Please note that all values here are machine-learned estimates of the indicated method's results, not actual calculations or measurements. Some random noise has been added.

The ML-predicted DFT-r2SCAN value of the relaxed adhesion energy (work per area to split the interface, minimized over which surface keeps the impurity) for NiAl(110) on VSi₂(11-21) (C40 type) with 3.8 atoms of H per square nanometre trapped beneath the film (remark: not checked against measurements) is 1.87 J/m².
Our ML-predicted r²SCAN+rVV10 estimate of the relaxed interfacial work of separation for Rh(111) bonded to LiTaO₃(10-10) (lithium niobate type) with an amount of P equivalent to 0.58 ML in between (remark: this method failed a lab check: a work of adhesion's change between two substrates) is 0.6 J/m².
What does ML-predicted r²SCAN+rVV10 give for the relaxed separation energy per unit area of the interface between Pt₃Sn(111) and MgF₂(101) (rutile type) containing 8.9e14 Cl atoms per square centimetre (remark: this method failed a lab check: a work of adhesion's change between two substrates)? about 0.3 J/m².
Note on α-germanium containing an extra Nb atom between lattice sites attached to the Ga2V complex: trapping energy (energy released when the neutral cluster binds one more neutral interstitial) with ML-predicted DFT-HSE06 is 2.75 eV.
The ML-predicted DFT-HSE06 value of the pairing energy (neutral pair from neutral constituents, positive if bound) for Au on Si's site next to Hf on Ge's site in zinc-blende SiGe (F-43m, an ordered alloy) is about 1.2 eV.
The ML-predicted DFT-HSE06 prediction for the complex binding energy (neutral defects, positive if bound) of the S_Se–Bi_W complex in 2H-tungsten diselenide (P63/mmc) is -0.09 eV.
Turning to the complex formed by a substitutional H dopant and a substitutional Mo dopant in Ge, the ML-predicted DFT-HSE06 pair binding energy (isolated defects minus complex) for neutral defects amounts to 1.5 eV.
The dopant segregation energy that ML-predicted DFT-r2SCAN assigns to a single vanadium interstitial in the interfacial region of Lu₃Si₅ (AlB2 type with ordered vacancies)/Si(111) (remark: an idealized interface) is -1.1 eV.
